# Estimates from a network trained on simulations for materials that may not exist (not first-principles results)

ML-RPBE run on GaHf4C3 (space group #194), (0001) facet finished: RPBE-calculated nitrogen adsorption energy ΔE_N* = -2.55 eV
ML-r2SCAN run on Ir6Ni4Co5Sc5 (space group #148), (21-34) facet finished: vacuum work function = 4.02 eV
ML-HSE06 run on Y5Te5Se2 (space group #12) finished: estimated energy gap = 0.00 eV
ML-r2SCAN+rVV10 run on Al3O4 (space group P21/m), (001) surface finished: surface formation energy = 0.77 J/m^2
ML-r2SCAN+rVV10 run on TlSb3Se6 (space group #111), (001) facet finished: surface formation energy = 0.22 J/m^2
ML-r2SCAN+rVV10 run on Sc2Ge2O7 (space group P21/m), (101) surface finished: ionization potential (IP) = 7.59 eV
ML-r2SCAN+rVV10 run on MnO3H (space group #11) finished: estimated energy gap = 0.99 eV
ML-r2SCAN run on In2SiS4 (space group #12) finished: B0 = 55 GPa
ML-r2SCAN run on ZnMn2N (space group #194) finished: G = 80 GPa
ML-r2SCAN+rVV10 run on CdMgF4 (space group #10), temperature: 300 finished: r2SCAN-BTE orientationally averaged lattice thermal conductivity at 300 K in the isotopically pure limit = 5.3 W/(m K)
ML-r2SCAN run on Ca3W2O8 (space group P-62m) finished: r2SCAN-BTE orientationally averaged lattice thermal conductivity at 300 K in the isotopically pure limit = 3.00 W/(m K)
ML-r2SCAN+rVV10 run on film of Cd(0001) on Sc-terminated aluminium diboride-type ScB2(11−21) (remark: this method failed a lab check) finished: ideal work of separation = 1.63 J/m^2
ML-RPBE run on MgTa2Pd9 (space group I4/mmm), (116) surface finished: RPBE adsorption energy of CH3 = 0.52 eV
ML-r2SCAN run on RaSrMo2O6 (space group Fm-3m), (331) surface finished: vacuum work function = 3.17 eV
ML-r2SCAN run on C23H32O6 (space group #1) (remark: without LO-TO splitting) finished: highest Γ-point phonon frequency = 3159 cm⁻¹
ML-PBEsol run on AgBS2 (space group #166) finished: optical dielectric constant = 5.97